# Output of a DFT surrogate for materials that may not exist (not calculations)

We ran ML-hybrid DFT (HSE06) on a Vac_O center in NbVO5 (Pc) (remark: further charges may be stable) and found that its (0/1+) donor level above the valence band is 3.41 eV. When zinc-blende Sn0.5Si0.5 is calculated with ML-DFT (r2SCAN), the static dielectric constant is 14.6. We ran ML-r2SCAN+rVV10 with HSE06 band edges on the hexagonal MoP(10-10)/monoclinic HfO2(11-1) interface (remark: this method failed a lab check) and found that its Schottky barrier height for electrons is 2.22 eV. We ran ML-r2SCAN+rVV10 with HSE06 band edges on ML SnS2 in contact with Re(10-10) (remark: this method failed a lab check) and found that its Schottky barrier height for electrons is 0.87 eV.